Output of a DFT surrogate for possibly hypothetical materials (not first-principles results)

1L PtS2 contacted by V(110); ML-r2SCAN+rVV10 with HSE06 band edges (remark: this method failed a lab check); Schottky barrier to the conduction band 1.86 eV
TiPt8 on 3C-SiC(110); ML-r²SCAN; interfacial energy 0.67 J/m^2
orthorhombic dilithium iron tetrachloride (Cmmm, No. 65); ML-HSE; predicted E_gap 3.92 eV
cubic Mg2Pd2Cu4P (P-43m, No. 215); ML-r²SCAN; E_f -0.31 eV/atom
cubic LaPb3(100)/triclinic HfZrO4(101) [baddeleyite (-101)] Schottky contact; ML-r2SCAN+rVV10 with HSE06 band edges (remark: this method failed a lab check); Schottky barrier to the conduction band 0.88 eV
monoclinic RhVS3 (P2/m, No. 10); ML-r2SCAN+rVV10; incompressibility 107 GPa
glassy 73.1GeO2·25.4SrO·1.5B2O3; ML-r2SCAN with HSE06's shift (remark: a learned potential made the glass; this method failed a lab check); predicted E_g (Tauc) 4.43 eV
Ag2AlF5 (Cmcm); ML-HSE; predicted E_gap 3.64 eV
trigonal Ag5Sc2F12 (P3_121, No. 152); ML-r²SCAN; incompressibility 57 GPa
(0001) trigonal BiMnPaO6 surface (P312, No. 149), from the bulk band edges; ML-r2SCAN+U; ionization potential (IP) 5.10 eV
HfN(001) covered by Fe(110); ML-r2SCAN+rVV10 (remark: this method failed a lab check); work of separation 3.37 J/m^2
orthorhombic Ba6TiSiF12 (Cmc2_1, No. 36); ML-r²SCAN; predicted E_gap 0.87 eV